rhombohedral Al2(N3)3N (R-3m, no. 166) / ML-r2SCAN (remark: without LO-TO splitting) / highest phonon wavenumber at q = 0 (without LO–TO splitting) 2486 cm^-1
tetragonal La2IrSnC (P4/mmm, no. 123) / ML-r2SCAN / G 40.2 GPa